1. Na6AcCeSc4Se12 (P-1): ML-r²SCAN+rVV10 CBM effective mass 1.48 m0
2. Mg22In18Ga11Mo3Ru3 (Cmm2): ML-r2SCAN K_0 64 GPa
3. O₁₀Ra₄Ru₃ (I4/mmm): ML-r²SCAN+rVV10 shear modulus 68 GPa
4. GaN₂Nb₄Sc₂ (I4mm): ML-r2SCAN unscreened plasma frequency 3.36 eV
5. a-(Al₂O₃)₀.₉₀₅(BaO)₀.₀₉₅: ML-r²SCAN+rVV10 (remark: a learned potential made the glass) E 144 GPa
6. Rh₃V–a-ZrO₂ interface: ML-r2SCAN (remark: a learned potential made the glass; this method failed a lab check) eWF 4.50 eV
7. In₀.₂₅Ga₀.₇₅As₀.₁₈₇₅Sb₀.₈₁₂₅–Al₀.₆₂₅Ga₀.₃₇₅As₀.₇₅Sb₀.₂₅ heterointerface (substrate: GaSb(001)): ML-HSE06 + spin-orbit coupling (remark: this method failed a lab check) valence-band edge of In₀.₂₅Ga₀.₇₅As₀.₁₈₇₅Sb₀.₈₁₂₅ above that of Al₀.₆₂₅Ga₀.₃₇₅As₀.₇₅Sb₀.₂₅ 0.38 eV
8. orthorhombic BaTiO₃(100)/spinel Co₃O₄(100) interface: ML-r²SCAN+rVV10 with HSE06 band edges valence-band edge of BaTiO₃ above that of Co₃O₄ 0.49 eV